CuSi3 in Pm-3m
functional: ML-r²SCAN
reflectance at 550 nm: 70.1 %

Hf3CuAu3Ge2 in P-62m
functional: ML-r²SCAN
reflectance at 550 nm: 48.5 %

ZrPd5Ge in P4/mmm
functional: ML-r²SCAN
reflectance at 550 nm: 60.6 %

TlCdAc2 in Fm-3m
functional: ML-r²SCAN
reflectance at 550 nm: 61.3 %

Ag5Ga2 in C2/c
functional: ML-r²SCAN
reflectance at 550 nm: 75.7 %

RuW2Ta2 in I4/mmm
functional: ML-r²SCAN
reflectance at 550 nm: 58.2 %

Si3YS4 in Cmmm
functional: ML-r2SCAN+rVV10
reflectance at 550 nm: 32.2 %

Ta4Nb3W2 in C2/m
functional: ML-r²SCAN
reflectance at 550 nm: 51.0 %

Ir2NiCaGe4 in I4/mmm
functional: ML-r²SCAN
reflectance at 550 nm: 48.9 %

Ga5Mo2Zr in I4/mmm
functional: ML-r²SCAN
reflectance at 550 nm: 52.2 %

Rh2La3 in C2/m
functional: ML-r²SCAN
reflectance at 550 nm: 50.6 %

La6As2SSe3 in C2/m
functional: ML-r2SCAN+rVV10
reflectance at 550 nm: 18.5 %